These calculated values have been blurred a little, so none is exact

A P–As defect pair ($\mathrm{P_{Si}}$–$\mathrm{As_{Si}}$) in elemental silicon-I was studied in approximate HSE06, where its binding energy E$_{b}$ (energy cost of separating the pair) for $\mathrm{As_{Si}}^{+1}$ + $\mathrm{P_{Si}}^{+1}$ + 2 e⁻ → ($\mathrm{As_{Si}}$–$\mathrm{P_{Si}}$)$^{0}$ equals 0.42 eV. Within approximate HSE06, a Zn–N defect pair ($\mathrm{Zn_{In}}$–$\mathrm{N_{P}}$) in ZB indium monophosphide (remark: at or just beyond a band edge in HSE06) is found to have a trap level E$_{t}$ − E$_{v}$ (0/-1) of 0.15 eV. Within approximate HSE06, a Zr–C defect pair ($\mathrm{Zr_{Al}}$–$\mathrm{C_{O}}$) in sapphire (aluminium oxide) is found to have a binding energy E$_{b}$ (energy cost of separating the pair) for $\mathrm{C_{O}}^{+2}$ + $\mathrm{Zr_{Al}}^{+1}$ → ($\mathrm{C_{O}}$–$\mathrm{Zr_{Al}}$)$^{+3}$ of -0.34 eV. Within approximate HSE06, a H–H defect pair ($\mathrm{H_{i}}$–$\mathrm{H_{i}}$) in sphalerite zinc monoselenide is found to have a binding energy E$_{b}$ (energy cost of separating the pair) for neutral defects of 3.29 eV. A Zr–F defect pair ($\mathrm{Zr_{Hf}}$–$\mathrm{F_{O}}$) in baddeleyite-type hafnium dioxide was studied in approximate HSE06, where its trap level E$_{t}$ − E$_{v}$ (0/-1) equals 6.04 eV. Within approximate HSE06, a vacancy–Cl defect pair ($\mathrm{V_{S}}$–$\mathrm{Cl_{S}}$) in zinc-blende ZnS (#216) (remark: the host may rearrange around Cl_S–v_S(0); the host may rearrange around Cl_S–v_S(-1)) is found to have a trap level E$_{t}$ − E$_{v}$ (0/-1) of 2.99 eV. The B–vacancy pair ($\mathrm{V_{Ge}}$–$\mathrm{B_{Ge}}$) in diamond-cubic germanium (#227) was studied in approximate HSE06, where its trap level E$_{t}$ − E$_{v}$ (-2/-3) equals 0.81 eV. A vacancy–Ge defect pair ($\mathrm{V_{N}}$–$\mathrm{Ge_{Al}}$) in 2H-aluminium nitride was studied in approximate HSE06 (remark: Ge_Al–v_N(-4) may not be converged), where its binding energy E$_{b}$ (energy cost of separating the pair) for Fermi energy at the conduction band edge equals 3.05 eV.